Machine-learning estimates, not calculations

potassium tetrachloropalladate(II) (100) on Ba₂ZnBi₂ (011); ML-estimated r2SCAN+rVV10; work of separation 0.5 J/m2
zirconium monotelluride (101̄0) on Ni₃Sn₄ (100); ML-estimated r2SCAN+rVV10; work of separation 1.4 J/m2
arsenic (0001) on platinum manganese (110); ML-estimated r2SCAN+rVV10; work of separation 1.6 J/m2
Fm-3m Cu(110) on R-3c LaCuO3(01-12); ML-estimated r2SCAN+rVV10; work of separation 3.1 J/m2